Surrogate-model predictions (not calculations):

Calculations on F-43m ScPdSb(110) on Fm-3m RbH(100) with ML-r2SCAN+rVV10 with HSE06 band edges yield a valence band offset ΔEv (positive if lower in RbH) of 3.4 eV. With ML-r2SCAN+rVV10 with HSE06 band edges, we obtain for the ScNiSb (110) (F-43m)/La2Hf2O7 (110) (Fd-3m) interface a valence band offset ΔEv (positive if lower in La2Hf2O7) of 4.0 eV. Calculations on the BaSb2O6 (11-20) (P-31m)/SrTiO3 (100) (Pm-3m) interface with ML-r2SCAN+rVV10 with HSE06 band edges yield a valence band offset ΔEv (positive if lower in SrTiO3) of -1.2 eV. With ML-r2SCAN+rVV10 with HSE06 band edges, we obtain for F-43m CdS(110) on Pna21 ZnSiN2(010) a valence band offset ΔEv (positive if lower in ZnSiN2) of 0.6 eV. Calculations on the ZnF2 (100) (P4_2/mnm)/BiVO4 (010) (C2/c) interface with ML-r2SCAN+rVV10 with HSE06 band edges yield a valence band offset ΔEv (positive if lower in BiVO4) of -1.9 eV. With ML-r2SCAN+rVV10 with HSE06 band edges, we obtain for the InGaAs2 (100) (P-4m2) [zincblende (110)]/BaMg2P2 (0001) (P-3m1) interface, lattice match 3 a valence band offset ΔEv (positive if lower in BaMg2P2) of 0.7 eV. With ML-r2SCAN+rVV10 with HSE06 band edges, we obtain for I4/mmm Ca4As2O(001) on P-4m2 HgCdTe2(100) [zincblende (110)] a valence band offset ΔEv (positive if lower in HgCdTe2) of 0.0 eV. With ML-r2SCAN+rVV10 with HSE06 band edges, we obtain for the Li2Se (110) (Fm-3m)/MgSe2 (110) (Pa-3) interface a valence band offset ΔEv (positive if lower in MgSe2) of -0.4 eV. With ML-r2SCAN+rVV10 with HSE06 band edges, we obtain for I-42m Cu2WS4(001) on Fm-3m LiBr(110), fit 2 a valence band offset ΔEv (positive if lower in LiBr) of 0.6 eV. Calculations on the SiGe (110) (F-43m)/GeSb2Te4 (0001) (R-3m) interface with ML-r2SCAN+rVV10 with HSE06 band edges yield a valence band offset ΔEv (positive if lower in GeSb2Te4) of 0.0 eV. With ML-r2SCAN+rVV10 with HSE06 band edges, we obtain for the As2Se3 (010) (P2_1/c)/Si (111) (Fd-3m) interface, lattice match 2 a valence band offset ΔEv (positive if lower in Si) of -0.4 eV. Calculations on the MoSe2 (0001) (P6_3/mmc)/SnO2 (100) (P4_2/mnm) interface with ML-r2SCAN+rVV10 with HSE06 band edges yield a valence band offset ΔEv (positive if lower in SnO2) of 3.1 eV. Calculations on the CsN3 (100) (I4/mcm)/TeO2 (100) (P4_12_12) interface with ML-r2SCAN+rVV10 with HSE06 band edges yield a valence band offset ΔEv (positive if lower in TeO2) of 0.5 eV. Calculations on the PbTe (110) (Fm-3m)/CdZnTe2 (100) (P-4m2) [zincblende (110)] interface with ML-r2SCAN+rVV10 with HSE06 band edges yield a valence band offset ΔEv (positive if lower in CdZnTe2) of 0.1 eV. Calculations on the WSe2 (0001) (P6_3/mmc)/SrBi2O4 (100) (C2/m) interface with ML-r2SCAN+rVV10 with HSE06 band edges yield a valence band offset ΔEv (positive if lower in SrBi2O4) of 0.5 eV. Calculations on the Mg2Si (111) (Fm-3m)/CuI (100) (F-43m) interface with ML-r2SCAN+rVV10 with HSE06 band edges yield a valence band offset ΔEv (positive if lower in CuI) of 0.9 eV. Calculations on C2/m As2Te3(001) on C2221 Y3TaO7(100) with ML-r2SCAN+rVV10 with HSE06 band edges yield a valence band offset ΔEv (positive if lower in Y3TaO7) of 2.6 eV. With ML-r2SCAN+rVV10 with HSE06 band edges, we obtain for the ZnSiN2 (010) (Pna2_1)/LaGaO3 (110) (Pnma) interface a valence band offset ΔEv (positive if lower in LaGaO3) of 1.4 eV. With ML-r2SCAN+rVV10 with HSE06 band edges, we obtain for the La2SiO5 (100) (P2_1/c)/RuP2 (010) (Pnnm) interface, lattice match 2 a valence band offset ΔEv (positive if lower in RuP2) of -1.9 eV. With ML-r2SCAN+rVV10 with HSE06 band edges, we obtain for Fdd2 Sr3P4(010) on C2/c Lu2SiO5(10-1) a valence band offset ΔEv (positive if lower in Lu2SiO5) of 3.9 eV. Calculations on the ZnGeN2 (010) (Pna2_1)/CuInSe2 (101) (I-42d) interface with ML-r2SCAN+rVV10 with HSE06 band edges yield a valence band offset ΔEv (positive if lower in CuInSe2) of -1.3 eV. Calculations on the HfO2 (10-1) (P2_1/c)/Pr2O2Se (0001) (P-3m1) interface with ML-r2SCAN+rVV10 with HSE06 band edges (remark: 4f levels left out) yield a valence band offset ΔEv (positive if lower in Pr2O2Se) of -1.7 eV. With ML-r2SCAN+rVV10 with HSE06 band edges, we obtain for the ZrO2 (110) (Fm-3m)/ZrS3 (001) (P2_1/m) interface a valence band offset ΔEv (positive if lower in ZrS3) of 0.5 eV. Calculations on the KAgO (101) (I4/mmm)/BiO2 (100) (C2/c) interface with ML-r2SCAN+rVV10 with HSE06 band edges yield a valence band offset ΔEv (positive if lower in BiO2) of 1.1 eV. With ML-r2SCAN+rVV10 with HSE06 band edges, we obtain for the SnS (100) (Fm-3m)/AlInAs2 (100) (P-4m2) [zincblende (110)] interface a valence band offset ΔEv (positive if lower in AlInAs2) of 0.5 eV. Calculations on Cmc21 Cs2Se3(010) on P-4m2 AlGaAs2(112) [zincblende (110)], fit 2 with ML-r2SCAN+rVV10 with HSE06 band edges yield a valence band offset ΔEv (positive if lower in AlGaAs2) of 0.4 eV. With ML-r2SCAN+rVV10 with HSE06 band edges, we obtain for the InSe (0001) (R3m)/MgF2 (101) (P4_2/mnm) interface a valence band offset ΔEv (positive if lower in MgF2) of 4.8 eV. Calculations on the HfSe3 (10-1) (P2_1/m)/MoTe2 (0001) (P6_3/mmc) interface, lattice match 2 with ML-r2SCAN+rVV10 with HSE06 band edges yield a valence band offset ΔEv (positive if lower in MoTe2) of 0.0 eV. Calculations on the Bi2GeTe4 (0001) (R-3m)/Si (110) (Fd-3m) interface, lattice match 4 with ML-r2SCAN+rVV10 with HSE06 band edges yield a valence band offset ΔEv (positive if lower in Si) of 0.0 eV. Calculations on the CaO (100) (Fm-3m)/CaZrO3 (010) (Pnma) interface with ML-r2SCAN+rVV10 with HSE06 band edges yield a valence band offset ΔEv (positive if lower in CaZrO3) of 0.3 eV. With ML-r2SCAN+rVV10 with HSE06 band edges, we obtain for the Li2Se (110) (Fm-3m)/ZnSe (110) (F-43m) interface a valence band offset ΔEv (positive if lower in ZnSe) of -0.6 eV. Calculations on the ZrO2 (001) (P4_2/nmc)/NaInSe2 (11-20) (R-3m) interface with ML-r2SCAN+rVV10 with HSE06 band edges yield a valence band offset ΔEv (positive if lower in NaInSe2) of -2.6 eV.